Ba4Mg3Ga (P4/mmm), (102) slab / an ML model of the study of adsorption in HSE06+D4 (starting from r2SCAN's structures) / energy change on sulfur adsorption using the HSE06 hybrid functional with Grimme's D4 dispersion -2.92 eV
Ca4Rh2CuZn (P-6m2), (11-21) surface / ML-DFT (r2SCAN) / adsorption energy E_ads of H at the r2SCAN level -0.66 eV
Ti9NbCo3CuC2 (R3m), (11-20) surface / ML-RPBE / Ead of H using RPBE -0.94 eV
Sr4Pt3Sn (Pmm2), (001) slab / ML-DFT (r2SCAN) / energy of adsorption of H2O (r²SCAN meta-GGA) -0.81 eV
Bi2Tl4O9 (Pbam), (010) surface / an ML model of the study of adsorption in HSE06 (starting from r2SCAN's structures) / adsorption energy E_ads of OH calculated with the HSE06 hybrid functional 1.88 eV
Hf4Mn3Rh (P2/m), (111) slab / ML-BEEF-vdW, on RPBE's structures / adsorption energy ΔE_N calculated with the BEEF-vdW functional -2.35 eV
AgInTe2 (I4/mcm), (110) slab / ML-RPBE / Ead of H using RPBE 1.04 eV
Ca2Cu2Pt (Immm), (001) slab / ML-DFT (r2SCAN) / energy of adsorption of CO (r²SCAN meta-GGA) -1.28 eV